Rough figures, taken from calculations and perturbed at random

{"compound": "HfO2", "space_group": "Pca21", "system": "N in place of one O atom", "method": "approximate HSE06", "transition level below conduction band (+1/0) [eV]": 5.02}